AgMgAsO4 [I-4] / ML-r²SCAN shifted to the HSE06 gap / refractive index at 589 nm (across c): 1.70
Ca2SnZrO6 [R-3] / ML-r²SCAN+U shifted to the HSE06 gap / refractive index at 589 nm (across c): 1.96
Tl4Y3LaS8 [R-3m] / ML-r²SCAN+rVV10 shifted to the HSE06 gap / refractive index at 589 nm (across c): 2.73
K2TlSbCl6 [R3] / ML-r²SCAN shifted to the HSE06 gap + spin-orbit coupling / refractive index at 589 nm (across c): 2.01
SnTiO4 [I-4m2] / ML-r²SCAN shifted to the HSE06 gap / refractive index at 589 nm (across c): 2.16
CsIn2S3I [R-3m] / ML-r²SCAN shifted to the HSE06 gap / refractive index at 589 nm (across c): 2.40
AlMoSe2S2 [P-6m2] / ML-r²SCAN+rVV10 shifted to the HSE06 gap / refractive index at 589 nm (across c): 3.90
Tl2SiTe3O12 [R-3m] / ML-r²SCAN shifted to the HSE06 gap / refractive index at 589 nm (across c): 1.99
MoSiP3S11 [R-3c] / ML-r²SCAN+U shifted to the HSE06 gap / refractive index at 589 nm (across c): 2.65
NaLi2Tl3Ag6Te6 [P-3m1] / ML-r²SCAN+rVV10 shifted to the HSE06 gap / refractive index at 589 nm (across c): 3.84
K3Li2ZrF9 [P-3m1] / ML-r²SCAN shifted to the HSE06 gap / refractive index at 589 nm (across c): 1.45
EuAlCrO6 [P42nm] / ML-r²SCAN shifted to the HSE06 gap / refractive index at 589 nm (across c): 2.90
Cu2UCl6 [R-3] / ML-r²SCAN+rVV10 shifted to the HSE06 gap / refractive index at 589 nm (across c): 2.15
Ca3Ag2Fe2O5Se2 [I4/mmm] / ML-r²SCAN shifted to the HSE06 gap / refractive index at 589 nm (across c): 2.70
KSn2Br5 [I4/mcm] / ML-r²SCAN+rVV10 shifted to the HSE06 gap / refractive index at 589 nm (across c): 2.43
Li2SeO3 [P63/mmc] / ML-r²SCAN shifted to the HSE06 gap / refractive index at 589 nm (across c): 1.78
Cs2SiI2Br4 [I4/mmm] / ML-r²SCAN+rVV10 shifted to the HSE06 gap / refractive index at 589 nm (across c): 2.06
K2GeSO6 [R3] / ML-r²SCAN shifted to the HSE06 gap / refractive index at 589 nm (across c): 1.67
La3PaP2N8 [P-3m1] / ML-r²SCAN shifted to the HSE06 gap / refractive index at 589 nm (across c): 2.64
Rb2SrIrO4 [I-4m2] / ML-r²SCAN shifted to the HSE06 gap / refractive index at 589 nm (across c): 2.24
SrTaSbO6 [P-31c] / ML-r²SCAN shifted to the HSE06 gap / refractive index at 589 nm (across c): 1.94
Li3Cr2TiO6 [R3] / ML-r²SCAN+U shifted to the HSE06 gap / refractive index at 589 nm (across c): 2.30
InAlSeO6 [P-31c] / ML-r²SCAN shifted to the HSE06 gap / refractive index at 589 nm (across c): 1.94
RbK2ScCl6 [R3] / ML-r²SCAN+rVV10 shifted to the HSE06 gap / refractive index at 589 nm (across c): 1.63